Predictions of a model fitted to DFT

Q: What does ML-r2SCAN give for LaPCuAl5 (space group Imm2) (remark: probably metallic, and in good metals electrons carry most of the heat)?
A: The minimum lattice thermal conductivity is 1.0 W/(m K).

Q: What does ML-r2SCAN+rVV10 give for ZrPdLaTe3 (space group P21/m, No. 11)?
A: The elastic constant (C11) is 84 GPa.

Task: estimate the ML-r2SCAN result for PuInN2Cl (space group P21/m, No. 11).
Answer: cohesive energy 4.5 eV/atom

Task: estimate the ML-r2SCAN+rVV10 result for P4S4 (space group C2/c).
Answer: mean phonon frequency 276 cm-1

Task: estimate the ML-r2SCAN+rVV10 result for orthorhombic BaZnF4(110) covered by monoclinic In6S7(100).
Answer: shortest distance across 2.2 Å

Q: What does ML-r2SCAN give for Ba12VGe4Bi3 (space group P63/mmc)?
A: The reflectance (450 nm) is 42 %.

Task: estimate the ML-r2SCAN result for Ag7Cr (space group Im-3m, No. 229).
Answer: states at Fermi level 0.27 per eV per atom

Task: estimate the ML-r2SCAN+U+rVV10 result for Ga2NiCl8 (space group C2/c, No. 15) (at 300 K).
Answer: median speed (heat carriers) 1.6 km/s

Task: estimate the ML-r2SCAN+U result for Cr2F7 (space group Imma).
Answer: mean field temperature 80 K

Task: estimate the ML-r2SCAN result for WNi31 (space group Pm-3m).
Answer: density 10 g/cm³

Task: estimate the ML-r2SCAN + SOC result for ZnYAuSe3 (space group Cmcm).
Answer: conduction spin splitting coefficient α 0.000 eV Å

Q: What does ML-r2SCAN give for LaGeC2 (space group P4/nmm)?
A: The interband ε2 (2 eV) is 9.

Task: estimate the ML-r2SCAN+U result for TaVP2O8 (space group P-3m1, No. 164).
Answer: electron mass (along c) 2.7 m_e

Q: What does ML-r2SCAN give for In2MnSeS3 (space group P1, No. 1)?
A: The vibrational free energy (1000 K) is -401 meV/atom.

Q: What does ML-r2SCAN with HSE06 band edges give for the InGaP2(001)–Hf5Ga3 interface (remark: this method failed a lab check)?
A: The hole barrier is 1.0 eV.

Task: estimate the ML-r2SCAN result for ScLuGdH3S3 (space group Imm2, No. 44).
Answer: estimated least direct gap 2.0 eV